ML-r²SCAN+rVV10 predicts that amorphous Hf42Nb31Zn27 oxide (remark: a learned potential made the glass) has a formation energy relative to the pure elements of -3.01 eV per atom.

ML-r²SCAN+rVV10 gives amorphous Sc<sub>17.1</sub>Ta<sub>16.4</sub>O<sub>66.6</sub> (remark: a learned potential made the glass) a formation energy relative to the pure elements of -3.40 eV per atom.